Machine-learning estimates, not calculations

formula & functional & ideal work of separation (W$_{sep}$) [J/m2] \\
\hline
Cmcm Ta3N5(001) on Pnnm FeAs2(001) & surrogate r2SCAN+rVV10 & 1.8 \\